{"compound": "β-AlGaO3/β-Al0.5In0.25Ga1.25O3 heterojunction on β-Al0.25In0.25Ga1.5O3(010)", "method": "an ML model of a dielectric-dependent hybrid + spin-orbit coupling", "remark": "this method failed a lab check", "valence-band offset (β-AlGaO3 minus β-Al0.5In0.25Ga1.25O3) [eV]": -0.09}